Neural-network predictions for materials that may not exist:

crystal; space group; functional; elastic constant (C13) [GPa]
BaV₂O₆; C2/c, #15; ML-r²SCAN; 22
VCo2B4; Immm; ML-r²SCAN; 153